Learned estimates of DFT results for known or invented materials (not simulated directly):

[ML-r²SCAN] interface between ScIr and SiGe (001): interface energy = 0.61 J m-2
[ML-r²SCAN] interface between Er5Ga3 and BP (001): interface energy = 0.01 J m-2
[ML-r²SCAN] TaIr on CdSe(000-1): interface energy = 1.00 J m-2
[ML-r²SCAN] interface between Ni2Ga3 and AlGaN2 (000-1): interface energy = 2.01 J m-2
[ML-r²SCAN] HfGe2 on AlGaAs2(001): interface energy = 0.21 J m-2
[ML-r²SCAN] interface between Zr2Pd and Si (001): interface energy = -0.55 J m-2
[ML-r²SCAN] interface between NbB2 and Si (001), with Sc segregated at the interface: interface energy = 0.97 J m-2
[ML-r²SCAN] HfN on InP(001): interface energy = 1.08 J m-2
[ML-r²SCAN] interface between GdSi2 and AlGaN2 (0001): interface energy = 0.49 J m-2
[ML-r²SCAN] interface between V and 4H-SiC (000-1): interface energy = 0.77 J m-2
[ML-r²SCAN] interface between WN and ZnO (0001): interface energy = -1.50 J m-2
[ML-r²SCAN] interface between HfSi2 and O-terminated diamond (001): interface energy = -4.25 J m-2
[ML-r²SCAN] Ag3Sb on AlN(000-1): interface energy = 1.85 J m-2
[ML-r²SCAN] OsB2 on GaN(0001): interface energy = 2.06 J m-2
[ML-r²SCAN] interface between Y5Sn3 and GaN (0001): interface energy = 0.58 J m-2
[ML-r²SCAN] interface between ScCo2 and AlGaN2 (0001): interface energy = -0.08 J m-2
[ML-r²SCAN] interface between RhSn and AlGaN2 (000-1): interface energy = 2.21 J m-2
[ML-r²SCAN] interface between CoIn3 and ZnSe (001): interface energy = 0.36 J m-2
[ML-r²SCAN] interface between ScSb and AlGaAs2 (001): interface energy = 0.36 J m-2
[ML-r²SCAN] interface between RhO2 and Si (111), with Y segregated at the interface: interface energy = -5.61 J m-2
[ML-r²SCAN] interface between HfIr3 and β-Ga2O3 (-201): interface energy = 0.66 J m-2
[ML-r²SCAN] interface between MoNi3 and diamond (111): interface energy = 3.40 J m-2
[ML-r²SCAN] interface between Pd2Si and O-terminated diamond (110): interface energy = 0.31 J m-2
[ML-r²SCAN] interface between ZrGa and Ga2AsP (110): interface energy = 0.20 J m-2